Estimated by a model fitted to DFT

rutile tin(IV) oxide (P4_2/mnm, #136), complex formed by Mn in an interstitial position and Hf incorporated on the Sn sublattice
functional: ML-estimated DFT-HSE06
E_bind (isolated defects minus complex) for (Hf_Sn-Mn_i)¹⁺ formed from Hf_Sn⁰ + Mn_i¹⁺: 0.31 eV